According to ML-r2SCAN meta-GGA, the AuGa₂/SiGe(001) interface has a γ_int of 0.75 J/m^2. According to ML-r2SCAN meta-GGA, Pd2B on 3C-SiC(001) has a γ_int of 1.09 J/m^2. At the ML-r2SCAN meta-GGA level, ZrGe2 on ZnO(10-10) shows a γ_int of -1.46 J/m^2. According to ML-r2SCAN meta-GGA, the VCoSi/InP(110) interface has a γ_int of 1.56 J/m^2.